Properties predicted by machine learning for materials that may not exist (not calculations):

Calculations on CsCo(PO4)2 (P31m, no. 157) with ML-r2SCAN meta-GGA yield a ΔE_f of -1.9 eV per atom.

With ML-r2SCAN meta-GGA, we obtain for Hf2Cr4In9Pt9 (P3m1, no. 156) an intrinsic resistivity at 300 K of 53 μΩ cm.

With ML-r²SCAN with hybrid band edges, we obtain for the a-ScO1.29N0.14/GaN heterojunction (remark: a learned potential made the glass; this method failed a lab check) a ΔE_c (insulator relative to the semiconductor) of 1.5 eV.

With ML-HSE06 hybrid DFT, we obtain for SnYCuHgO4 (P2/m, no. 10) a ΔE_f of -1.8 eV per atom.

With ML-r²SCAN with HSE06 band edges, we obtain for thorium on the chromium site in Cr6ThO8(PO4)2 (C2, no. 5) (at the defect's most favorable μ limit) (remark: further charges may be stable) a ΔH_f (E_F = E_VBM + E_g/2) of 2.3 eV.

Calculations on BaLaSc3O7 (Cmm2, no. 35) with ML-r2SCAN meta-GGA yield a predicted E_gap of 4.1 eV.

Calculations on SbS24F3 (R3m, no. 160) with ML-r²SCAN+rVV10 yield a shear modulus of 6 GPa.

With ML-HSE06 hybrid DFT, we obtain for K2Pd(NO3)4 (P21/c, no. 14) a predicted E_gap of 4.0 eV.

Calculations on non-crystalline Pb-Ta-O (cation ratio Pb:Ta = 65:35) with ML-r²SCAN with HSE06's shift (remark: a learned potential made the glass; this method failed a lab check) yield a predicted E_g (Tauc) of 3.4 eV.

Calculations on the Ga_Pd + Pd_Ga antisite pair in PdGa2 (Fm-3m, no. 225) (charge: 0) with ML-r2SCAN meta-GGA yield a swap energy ΔE_swap for two nearby atoms of 1.3 eV.

With ML-PBEsol+U, we obtain for CoHf7Zr8O32 (I-42m, no. 121) a static relative permittivity of 52.

With ML-r²SCAN+rVV10, we obtain for single-layer h-BN on a Cd(10-10) electrode a W_ad (unrelaxed) of 0.3 J/m².